Values estimated by a neural network for materials that may not exist (not calculations):

Calculations on Cu3TaSe4(100) (P-43m)/InP(100) (F-43m), lattice match 2 with ML-r2SCAN+rVV10 with HSE06 band edges yield a ΔEv (Cu3TaSe4 relative to InP) of -0.85 eV.

With ML-r2SCAN with HSE06 band edges, we obtain for WIr3 in contact with Ge(001) (remark: this method failed a lab check) an n-type SBH of 0.59 eV.

Calculations on glassy N67Al25Si8 with ML-r2SCAN meta-GGA (remark: a learned potential made the glass; the modulus is about 15% above a fully relaxed glass's) yield a Young's modulus of 222 GPa.

Calculations on a vacant oxygen site in ordered NaTa0.75Nb0.25O3 (space group R3, rhombohedral) with ML-HSE06 hybrid DFT (remark: further charges may be stable) yield a (+/0) donor level above the valence band of 4.42 eV.

With ML-r2SCAN meta-GGA, we obtain for glassy 58.2SiO2–24.8La2O3–17Al2O3 (mol%) (remark: a learned potential made the glass) a static dielectric constant ε0 of 11.8.

With ML-r2SCAN+rVV10, we obtain for the (0001) surface plane of CoAlO2 (space group R-3m, rhombohedral) a workfunction of 4.61 eV.

With ML-r2SCAN with HSE06 band edges, we obtain for Pt2Ga3 in contact with GaN(10-10) (remark: this method failed a lab check) an n-type SBH of 1.17 eV.

With ML-r2SCAN meta-GGA, we obtain for amorphous Nb37Cu32Y31 oxide (remark: a learned potential made the glass) a static dielectric constant ε0 of 20.6.

With ML-r2SCAN+rVV10, we obtain for Rb18Pu3Np9Ge2Se30 (space group Ccce) a ΔEf of -1.64 eV per atom.

With ML-r2SCAN+rVV10 with HSE06 band edges, we obtain for the Mo(110)/ZnF2(110) (rutile type) interface an n-type SBH of 1.56 eV.

Calculations on the (1 1 0) surface plane of Th6AsSi2 (space group Immm, orthorhombic) with ML-r2SCAN meta-GGA yield a workfunction of 3.15 eV.

With ML-HSE06 + SOC, we obtain for an InAlAs (43.75% In)/In0.3125Al0.375Ga0.3125As heterostructure, (001) orientation, at the in-plane lattice constant of InP (remark: this method failed a lab check) a ΔEc (In0.3125Al0.375Ga0.3125As relative to In0.4375Al0.5625As) of -0.19 eV.

With ML-HSE06 hybrid DFT, we obtain for the (100) surface of LiBiHfS4 (space group Imma) (from the bulk band edges) an ionization potential (IP) of 5.94 eV.

With ML-r2SCAN meta-GGA, we obtain for crystalline Hf3Mo on amorphous Al2O3 with 4.5 O/nm² between them (remark: a learned potential made the glass; this method failed a lab check) an eWF of 3.57 eV.

With ML-r2SCAN+rVV10, we obtain for amorphous La56Co22B22 oxide (remark: a learned potential made the glass) a density of 5.67 g/cc.

With ML-r2SCAN meta-GGA, we obtain for largely disordered W3La in contact with ZrO2 (remark: a learned potential made the glass; this method failed a lab check) an eWF of 3.56 eV.